Estimates for ideal, clean interfaces

ML-r2SCAN+rVV10 gives orthorhombic CaAg (111) on a NiAs-type RhTe (101̄0) substrate a work per unit area to separate the interface into two free surfaces of 1.59 J/m². ML-r2SCAN+rVV10 predicts that rutile-type RuO₂ (100) on a hexagonal Co (0001) substrate has a work per unit area to separate the interface into two free surfaces of 3.06 J/m². ML-r2SCAN+rVV10 predicts that FeB-type TiB (101) on a zircon TbVO₄ (110) substrate (remark: this method failed a lab check: work of separation) has a work per unit area to separate the interface into two free surfaces of 2.66 J/m². ML-r2SCAN+rVV10 predicts that tetragonal SrWO₄ (001) on a tetragonal KN₃ (001) substrate has a work per unit area to separate the interface into two free surfaces of 0.51 J/m². ML-r2SCAN+rVV10 predicts that Fm-3m ErAs(100) on Pm-3m NbO(100) has a work per unit area to separate the interface into two free surfaces of 2.97 J/m². ML-r2SCAN+rVV10 gives Y (0001)/orthorhombic perovskite-structured NaTaO₃ (120) (remark: this method failed a lab check: a work of adhesion's change between two substrates) a reversible work per unit area to separate the interface into two free surfaces of 2.02 J/m². ML-r2SCAN+rVV10 predicts that hexagonal WC (101̄0) on a hexagonal AuSn (101̄0) substrate has a work per unit area to separate the interface into two free surfaces of 1.64 J/m². ML-r2SCAN+rVV10 predicts that rhombohedral Bi (011̄5) on a monoclinic YNbO₄ (010) substrate (remark: this method failed a lab check: work of separation) has a work per unit area to separate the interface into two free surfaces of 0.27 J/m². ML-r2SCAN+rVV10 gives orthorhombic YGe₃ (010) on a trigonal PtSe₂ (0001) substrate a work per unit area to separate the interface into two free surfaces of 1.87 J/m². ML-r2SCAN+rVV10 gives cubic ZrB₁₂ (100) on a cubic SrN₂O₆ (100) substrate (remark: this method failed a lab check: work of separation) a work per unit area to separate the interface into two free surfaces of 0.91 J/m². ML-r2SCAN+rVV10 predicts that hexagonal CdSe (112̄0) on a chalcopyrite CuInTe₂ (110) substrate has a work per unit area to separate the interface into two free surfaces of 0.25 J/m². ML-r2SCAN+rVV10 predicts that B2 YbIn (110) on an orthorhombic Na₂PtO₂ (010) substrate (remark: this method failed a lab check: work of separation) has a work per unit area to separate the interface into two free surfaces of 1.34 J/m². ML-r2SCAN+rVV10 gives marcasite-type NiSb₂ (010) on an α-Co₂Si (001) substrate a work per unit area to separate the interface into two free surfaces of 2.26 J/m². ML-r2SCAN+rVV10 gives orthorhombic Fe₃C (010) on a D0a Cu₃Al (100) substrate a work per unit area to separate the interface into two free surfaces of 3.69 J/m². ML-r2SCAN+rVV10 predicts that Pmn21 WTe2(001) on C2/m HgCdO2(100) (remark: this method failed a lab check: work of separation) has a work per unit area to separate the interface into two free surfaces of 0.42 J/m². ML-r2SCAN+rVV10 predicts that tetragonal ZnCN₂ (110) on a cubic Li₂Se (110) substrate has a work per unit area to separate the interface into two free surfaces of 0.81 J/m². ML-r2SCAN+rVV10 gives monoclinic Nb₆C₅ (021) on a cubic TiIr₃ (111) substrate a work per unit area to separate the interface into two free surfaces of 4.13 J/m². ML-r2SCAN+rVV10 predicts that P4/mmm TaRu(110) on R-3m Sb(0001) has a work per unit area to separate the interface into two free surfaces of 2.04 J/m². ML-r2SCAN+rVV10 predicts that AlB2-type ThNi₂ (0001) on a tetragonal Hf₂Si (211) substrate has a work per unit area to separate the interface into two free surfaces of 4.65 J/m². ML-r2SCAN+rVV10 predicts that Fm-3m YP(100) on R-3m SrCN2(01-12) (remark: this method failed a lab check: work of separation) has a work per unit area to separate the interface into two free surfaces of 0.98 J/m². ML-r2SCAN+rVV10 gives cubic CdS (110) on a cubic YN (100) substrate a work per unit area to separate the interface into two free surfaces of 0.75 J/m². ML-r2SCAN+rVV10 predicts that tetragonal Hf₃Ge (110) on a B2 ThTe (110) substrate has a work per unit area to separate the interface into two free surfaces of 2.65 J/m². ML-r2SCAN+rVV10 predicts that orthorhombic BaPd (010) on a rhombohedral KLaS₂ (101̄4) substrate (remark: this method failed a lab check: work of separation) has a work per unit area to separate the interface into two free surfaces of 0.78 J/m². ML-r2SCAN+rVV10 predicts that rhombohedral B (101̄1) on a cubic BaF₂ (111) substrate has a work per unit area to separate the interface into two free surfaces of 1.62 J/m².